Estimates, from a fitted model

# ML-estimated point of fusion [kelvins]; ML-estimated total thermal conductivity [W/(m K)]; ML-estimated formation enthalpy [eV per atom]
CoH3 is 730 19 0.09
MoBa2O5 is 1700 1.6 -2.8
Mg2CrO5 is 1400 4.5 -2.4
Er26Mg9Rh8 is 1200 1.4 -0.48
Rb4Pt6Sn5 is 1200 10 -0.50
NdSc2AlO6 is 2300 3.5 -3.8
VI3O is 630 0.73 -0.9
EuHg2I3Br4 is 630 0.47 -1.0
AlNb7 is 2000 12 -0.11
TbHoO3 (Pnma) is 2500 2.1 -3.9
Nd4InAgO8 is 1900 1.4 -3.0
Cd3Si3Sb2P4 is 1100 5.5 -0.18
NiBa is 1000 3.3 -0.05
HfNF is 2200 6.2 -2.8
Rb5Hf4F21 is 960 1.5 -3.8
Sn0.9562Pb0.0398S0.966I0.038 is 1000 0.8 -0.49